crystal & symmetry & system & theory & remark & result \\
\hline
amorphous Sb$_{41}$S$_{28}$As$_{16}$Si$_{10}$Te$_5$ & - & - & an ML model of a learned potential & - & density 4.48 g/cm³ \\
HgCdSe$_2$ & P-4m2, no. 115 & interstitial C atom & an ML model of the study of a defect (r2SCAN+rVV10, against HSE06's band edges) & further charges may be stable & defect's formation energy in mid-gap, under the growth that favours it 3.88 eV \\
Ra4ZrO6 & R-3c & - & ML-r2SCAN meta-GGA & - & electronic permittivity by r2SCAN 4.19 \\
CaMg(O$_2$)$_2$ & P2$_1$/c, no. 14 & - & ML-r2SCAN meta-GGA & - & mean linear thermal expansion at 300 K 11.3 ppm/K \\
Na3Li2Mn10Co5O30 & Imm2 & (101) surface & ML-r2SCAN+U & - & ionization potential 5.30 eV \\
YZrRhIr & P4mm, no. 99 & (001) slab & ML-r2SCAN meta-GGA & - & surface energy 1.53 J/m2 \\
zinc orthotitanate (Zn$_2$TiO$_4$) & P-42m, no. 111 & - & ML-HSE06 hybrid DFT & - & predicted band gap 4.49 eV \\
Bi$_2$SO$_5$ & Cc, no. 9 & - & ML-r2SCAN+rVV10 & - & bulk modulus 52 GPa \\
amorphous Si$_{0.68}$Sr$_{0.24}$B$_{0.08}$O$_{0.76}$N$_{0.64}$ & - & - & ML-r2SCAN+rVV10 & a learned potential made the glass & Young's modulus 98 GPa \\
amorphous CaO-SiO$_2$-Na$_2$O-Al$_2$O$_3$ (31.6 mol% SiO$_2$, 9.6 mol% Na$_2$O and 3.4 mol% Al$_2$O$_3$, balance CaO) & - & - & ML-r2SCAN meta-GGA & a learned potential made the glass & static dielectric constant 9.7 \\
tetragonal CoPt (101) deposited on tetragonal CuBSe$_2$ (110) & - & - & ML-r2SCAN+rVV10 & this method failed a lab check & work of separation 1.69 J/m² \\
Zn$_6$Si$_2$GeO$_{11}$ & P4$_1$22, no. 91 & - & ML-r2SCAN meta-GGA & - & bulk modulus 147 GPa \\